Surrogate-model predictions

We ran ML-predicted HSE06 on migration of interstitial Se in InP [F-43m] (zinc-blende, charge +2) and found that its migration barrier is 1.29 eV. We ran ML-HSE06 on the Ag_Ce substitutional defect and the Ti_Ce substitutional defect on neighbouring sites in ceria (CeO2) (remark: shallow levels aren't counted) and found that its +1/0 transition level relative to the CBM (downward) is 2.71 eV. We ran ML-predicted HSE06 on Pt on C's site next to interstitial F in 4H-SiC (remark: shallow levels aren't counted) and found that its transition level above valence band (-1/-2) is 2.85 eV. When substitutional Mg on the Si site and one P atom in place of a host Si atom on neighbouring sites in zircon (ZrSiO4) is calculated with surrogate HSE06 (remark: shallow levels aren't counted), the transition level above valence band (+1/0) is 1.23 eV. When antimony on the germanium site beside platinum replacing a germanium atom in diamond-cubic Ge [Fd-3m] is calculated with ML-estimated HSE06 (remark: shallow levels aren't counted), the energy of the +1/0 transition above the valence band top is 0.22 eV. We ran estimated HSE06 on a nearest-neighbor pair of substitutional W on the Ga sublattice and a Li_Ga substitution in wurtzite GaN and found that its binding energy at E_F = the valence band's top is 1.2 eV. We ran surrogate HSE06 on a complex of substitutional sulfur on the oxygen sublattice and a tantalum atom occupying a silicon site in orthorhombic Si2N2O and found that its fixed-charge binding energy (q = 0) is 0.73 eV. We ran ML-predicted HSE06 on Ge on Zn's site next to interstitial H in zinc-blende ZnS (remark: shallow levels aren't counted) and found that its (+1/-1) level measured from the valence band maximum is 2.51 eV. We ran surrogate HSE06 on Br substituting for C paired with Sc substituting for C in diamond and found that its binding energy of the pair in charge state +2 is 4.23 eV. When a complex of barium at a hafnium site and manganese on the hafnium site in monoclinic HfO2 [P21/c] is calculated with ML-HSE06, the binding energy (attraction positive) for Ba_Hf(0) + Mn_Hf(0) → Ba_Hf–Mn_Hf(0) is 1.22 eV. When Cl on S's site next to interstitial Fe in bulk 2H-WS2 is calculated with ML-estimated HSE06, the charge-neutral pair binding energy is 0.32 eV. When a nearest-neighbor pair of nitrogen substituting for oxygen and manganese substituting for germanium in rutile GeO2 is calculated with ML-estimated HSE06, the binding energy for all-neutral constituents is 0.43 eV. When a complex of Be in place of one Si atom and Si at a Hf site in hafnon, HfSiO4 is calculated with ML-HSE06 (remark: shallow levels aren't counted), the +1/0 ionization level above the VBM is 0.8 eV. When a complex of interstitial Fe and an extra, interstitial H atom in rock-salt MgO is calculated with ML-HSE06 (remark: shallow levels aren't counted), the transition level above valence band (+2/+1) is 3.62 eV. When Hf(Si) diffusing via V(Si) in charge state -1 in silicon is calculated with estimated r2SCAN, the diffusion barrier is 2.28 eV. We ran ML-estimated HSE06 on substitutional Y on the Al site with Ge at a site normally held by Al as its nearest neighbour in theta-Al2O3 [C2/m] and found that its stabilization energy of the pair in Ge_Al(+1) + Y_Al(0) → Ge_Al–Y_Al(+1) is 0.09 eV. When Sc on Zr's site next to interstitial Na in monoclinic ZrO2 is calculated with ML-predicted HSE06, the pair binding energy for a Fermi level at the host's own trapped hole's level is 0.13 eV. When substitutional Ba on the Si site next to Ti occupying one Si site in β-Si3N4 is calculated with ML-predicted HSE06 (remark: shallow levels aren't counted), the transition level above valence band (-1/-2) is 2.38 eV. When interstitial F next to interstitial vanadium (V, which isn't a vacancy) in rhombohedral LaAlO3 [R-3c] is calculated with estimated HSE06, the Eb for Fermi energy at the conduction band edge (isolated defects minus complex) is 0.33 eV. When substitutional Au on the Si sublattice next to interstitial F in zinc-blende SiGe (an ordered alloy) is calculated with estimated HSE06 (remark: shallow levels aren't counted), the position of the 0/-1 level above the VBM is 0.52 eV. When the nearest-neighbour pair of the Zr_Al substitutional defect and Sc occupying one Al site in 2H-AlN is calculated with ML-HSE06, the pair binding energy (Sc_Al(0) + Zr_Al(-1) → Sc_Al–Zr_Al(-1)) is 0.58 eV. We ran ML-predicted HSE06 on a complex of boron on the nitrogen site and an extra, interstitial manganese atom in h-BN [P63/mmc] and found that its pair binding energy at total charge +1 is 3.65 eV. When the V_O defect as a nearest neighbour of Sr at a site normally held by Ti in rutile TiO2 is calculated with estimated HSE06, the neutral binding energy is 5.48 eV. When Zr_Ta bound to a nearest-neighbour Ta vacancy in TaC [Fm-3m] (rock-salt) is calculated with ML-estimated r2SCAN, the migration barrier is 4.93 eV. When mobile interstitial La in charge state +3 in LiTaO3 (rhombohedral) is calculated with ML-HSE06, the rate-limiting migration barrier is 3.28 eV. When Se_F bound to a nearest-neighbour F vacancy carrying total charge +2 in YF3 [Pnma] (orthorhombic) is calculated with estimated HSE06, the migration barrier is 1.24 eV. When S substituting for O with Lu substituting for Si as its nearest neighbour in quartz (SiO2) [P3221] is calculated with ML-predicted HSE06, the complex binding energy, Lu_Si(+1) + S_O(+2) → Lu_Si–S_O(+3) is 4.42 eV. When Cd on interstitial sites, q = +2 in Y2O3 [Ia-3] (bixbyite) is calculated with estimated HSE06, the migration enthalpy is 1 eV. When Ti on Ca's site next to Y on Ca's site in fluorite CaF2 is calculated with surrogate HSE06, the pair binding energy (Ti_Ca(0) + Y_Ca(+1) → Ti_Ca–Y_Ca(+1)) is 0.25 eV. When vacancy-assisted Ba on Ga sites (with V_Ga) in the -4 charge state in β-Ga2O3 is calculated with ML-r2SCAN, the hopping barrier for long-range diffusion is 2.39 eV. We ran surrogate HSE06 on a nearest-neighbor pair of Mn substituting for Ga and Be substituting for Ga in CuAu-type InGaAs2 (an ordered alloy) and found that its binding energy (positive if they attract) (Be_Ga(-1) + Mn_Ga(-1) → Be_Ga–Mn_Ga(-2)) is -0.25 eV. When Ag at a site normally held by Zn with the F_i defect as its nearest neighbour in zinc-blende ZnSe [F-43m] is calculated with surrogate HSE06, the binding energy of the complex formed via Ag_Zn(0) + F_i(0) → Ag_Zn–F_i(0) is 0.46 eV.